Formula, Space group, Functional, Interband contribution to ε2 at 1.5 eV
Al2GaTi9, No. 123, ML-DFT (r2SCAN), 29.0
Sn3AgPd4Ca2, No. 115, ML-DFT (r2SCAN), 14.5
MoZr4N5, No. 139, ML-DFT (r2SCAN), 16.3
Sn2Pd2Ag, P4/mbm, ML-DFT (r2SCAN), 27.9
LaMg3, Pmmn, ML-DFT (r2SCAN), 28.1
Sr3LaCu4O12, Im-3m, ML-r2SCAN+U, 7.8
Co15Ga7In7C, No. 12, ML-DFT (r2SCAN), 25.3
Pt4PdMgAs, No. 123, ML-DFT (r2SCAN), 41.2
In3Nb4B2, No. 164, ML-DFT (r2SCAN), 25.2
Co2Nb2Hf4SiGe9, No. 8, ML-DFT (r2SCAN), 27.6
CuNbSi, No. 129, ML-DFT (r2SCAN), 26.2
Li4Mg16Al13H5Ru, No. 139, ML-DFT (r2SCAN), 40.5
Ga2RuBa2, No. 12, ML-DFT (r2SCAN), 19.8
Ba3Ge11, No. 71, ML-DFT (r2SCAN), 18.4
SnPd6La2B, No. 166, ML-DFT (r2SCAN), 16.7
Ru3Ga2Zn4Al2Mg42, No. 12, ML-DFT (r2SCAN), 40.1
ScY2Ni2, P4/mbm, ML-DFT (r2SCAN), 25.9
ZrHfCSe, No. 164, ML-DFT (r2SCAN), 20.9
CuTeS2, Pmn21, ML-r2SCAN+rVV10, 8.4
Zr3SnRh16, C2/m, ML-DFT (r2SCAN), 47.6
Sc3CuO, P63/mcm, ML-DFT (r2SCAN), 18.1
TiRh2, Cmmm, ML-DFT (r2SCAN), 35.4
Sc6Te2Y, No. 12, ML-DFT (r2SCAN), 20.0
Cd16Ta6Si7, No. 225, ML-DFT (r2SCAN), 27.4